All values below are estimates from a machine-learned model of what the named method would give, not calculations or measurements. Some random noise has been added.

Result for a pair made of an interstitial Co atom and an interstitial Li atom in h-boron nitride, ML-predicted hybrid DFT (HSE06) level, binding energy E_b (neutral pair from neutral constituents, > 0 is attractive): 1.78 eV.
Within ML-predicted hybrid DFT (HSE06), the binding energy (neutral pair relative to its separate neutral parts, positive if bound) for a vacancy left by a missing Se atom in the first coordination shell of substitutional Ni on the W site in 1L WSe2 comes to about 2.0 eV.
ML-predicted hybrid DFT (HSE06) | the Cu_Si–Y_Si complex in 4H-SiC (No. 186) | association energy (neutral pair from neutral constituents, positive means attraction) | 0.44 eV
Entry for a defect pair of a substitutional Au impurity at the Mg site and an O self-interstitial in MgO: ML-predicted hybrid DFT (HSE06) pair binding energy for neutral pair from neutral constituents (positive = bound) = 0.6 eV.
At the ML-predicted hybrid DFT (HSE06) level, the complex binding energy (neutral defects, energy cost of separating the pair) for Cr on In's site next to Si on O's site in bixbyite In2O3 (Ia-3) is about 1.3 eV.
With exchange and correlation described by ML-predicted hybrid DFT (HSE06), the binding energy (positive if they attract) (between neutral defects) for the Sb-Si pair (Sb_Ga–Si_P) in GaP is 3.2 eV.
If you need the binding energy (positive if they attract) (between neutral defects) for the complex formed by a nitrogen-for-oxygen substitution and a beryllium vacancy in bromellite (BeO), ML-predicted hybrid DFT (HSE06) gives 1.8 eV.
ML-predicted hybrid DFT (HSE06) predicts the binding energy (positive if they attract) (between neutral defects) for Nb on Ge's site next to interstitial Al in rutile GeO2 (P42/mnm) to be -0.33 eV.
The value we adopt for the ML-predicted hybrid DFT (HSE06) binding energy (positive means attraction) for neutral defects of the vacancy–Sb complex (V_N–Sb_N) in β-silicon nitride (P6_3/m, hexagonal) is 1.2 eV.
Result for Ta_{Hf}-Li_{i} in o-HfO2 (Pca2_1), ML-predicted hybrid DFT (HSE06) level, E_bind for neutral defects (energy cost of separating the pair): 1.0 eV.
With ML-predicted hybrid DFT (HSE06), the pairing energy for neutral pair from neutral constituents (positive means attraction) for the Pt-Sc pair (Ptᵢ–Scᵢ) in cubic scandium(III) oxide (#206) is 1.1 eV.
Property: pair binding energy (neutral defects, positive if bound); system: Si incorporated on the O sublattice paired with Au at an interstitial site in monoclinic HfO2; ML-predicted hybrid DFT (HSE06) value: about 2.07 eV.
